However they are worded, all statements below give machine-learned estimates of the named method's results, not calculations or measurements. Some random noise has been added.

The ML-predicted r2SCAN+rVV10 work of separation (relaxed separated slabs minus the joined interface, per unit area, with the impurity on its preferred side) for Pd(111) bonded to Nb2O5(111) with 1/3 ML of magnesium in between (remark: this method failed a lab check: a work of adhesion's change between two substrates) is 2.0 J/m2.
ML-predicted r2SCAN+rVV10 puts the interfacial work of separation for MgB-ended MgB2(10-14) coated with Al(111), with 3.9 sulfur atoms per square nanometre at the boundary (remark: this method has passed no lab check, and failed one on pairs that react) at 1.1 J/m2.
What does ML-predicted HSE give for the pair binding energy for neutral defects (energy released on pairing) of the Se–Mo complex (Se_{N}–Mo_{i}) in alpha-GaN? 0.3 eV.
The ML-predicted r²SCAN data give the interfacial segregation energy for interstitial iron at the interface that Si(001) forms with Ba0.8La0.2O1.1 (remark: an idealized interface; a learned potential made the glass) as -0.2 eV.
In this work, the binding energy (neutral pair from neutral constituents, isolated defects minus complex) for the N-Al pair (NP–AlGa) in gallium phosphide at the ML-predicted HSE level is 0.3 eV.
The association energy (positive = bound) for neutral defects obtained with ML-predicted HSE for the (Ag_i + O_Sb) complex in GaSb-I is 1.07 eV.
Within ML-predicted HSE, the complex binding energy for neutral defects (energy released on pairing) for an iron interstitial defect adjacent to a hydrogen interstitial defect (Fe_i–H_i) in bixbyite indium sesquioxide comes to 0.54 eV.
Method: ML-predicted r²SCAN; property: dopant segregation energy (best interface site relative to the semiconductor interior, negative if the interface is preferred); structure: one gold atom in an interstitial position at the interface of Ge(001) with an overlayer of Ni3Si (remark: an idealized interface); value: -2.7 eV.
